ML-DFT-HSE06 predicts that Ru on the Th site (Ru_Th) in thorium nitride iodide (ThNI) (P4/nmm) (remark: further charges may be stable) has a (+/0) charge transition level above the VBM of 0.70 eV.
ML-r²SCAN with HSE06 band edges predicts that La on the Ca site (La_Ca) in Ca3B2N4 (Pnnm) (remark: further charges may be stable) has a (+/0) charge transition level above the VBM of 3.30 eV.
ML-DFT-HSE06 predicts that Ni on the Hf site (Ni_Hf) in Cd2HfRuO6 (P4mm) (remark: further charges may be stable) has a (+/0) charge transition level above the VBM of 0.05 eV.
ML-DFT-HSE06 gives Se on the Cl site (Se_Cl) in TaI2Cl2 (Immm) (remark: further charges may be stable) a (+/0) charge transition level above the VBM of 0.52 eV.
ML-r²SCAN with HSE06 band edges predicts that Fe on the N site (Fe_N) in trithorium tetranitride (Th3N4) (P-62m) (remark: further charges may be stable) has a (+/0) charge transition level above the VBM of 1.43 eV.
ML-DFT-HSE06 gives F on the S site (F_S) in Sr5MnS6 (C2/m) (remark: further charges may be stable) a (+/0) charge transition level above the VBM of 3.19 eV.
ML-r²SCAN with HSE06 band edges gives a Zn-on-Ba antisite (Zn_Ba) in BaZnAs2O7 (P2_1/c) (remark: further charges may be stable) a (+/0) charge transition level above the VBM of 1.10 eV.
ML-r²SCAN with HSE06 band edges gives H on the O site (H_O) in lead titanium oxide (PbTiO3) (I4/m) (remark: further charges may be stable) a (+/0) charge transition level above the VBM of 2.90 eV.
ML-r²SCAN with HSE06 band edges gives a S-on-As antisite (S_As) in HgGa4As4S (R3m) (remark: further charges may be stable) a (+/0) charge transition level above the VBM of 1.08 eV.
ML-r²SCAN with HSE06 band edges predicts that Ti on the Sc site (Ti_Sc) in ReO3-type scandium trifluoride (remark: further charges may be stable) has a (+/0) charge transition level above the VBM of 5.64 eV.
ML-DD-RSH-CAM predicts that Cl on the O site (Cl_O) in Au2(Se2O5)(SeO3)2 (C2/c) (remark: further charges may be stable) has a (+/0) charge transition level above the VBM of 2.74 eV.
ML-r²SCAN with HSE06 band edges gives interstitial Zn in ZnAu2GeS4 (P-4) (remark: further charges may be stable) a (+/0) charge transition level above the VBM of 1.30 eV.
ML-DD-RSH-CAM gives As on Th's site in ThAg2As2 (P-3m1) (remark: further charges may be stable) a (+/0) charge transition level above the VBM of 0.24 eV.
ML-DFT-HSE06 predicts that Sr on the Au site (Sr_Au) in BaLaAuTeSe2 (Cmcm) (remark: further charges may be stable) has a (+/0) charge transition level above the VBM of 1.73 eV.
ML-DFT-HSE06 gives a W self-interstitial (W_i) in silver tetrathiotungstate (Ag2WS4) (I-42m) (remark: further charges may be stable) a (+/0) charge transition level above the VBM of 1.08 eV.
ML-DFT-HSE06 gives Cl on the O site (Cl_O) in Cd3ZnO4 (Pmn2_1) (remark: further charges may be stable) a (+/0) charge transition level above the VBM of 1.26 eV.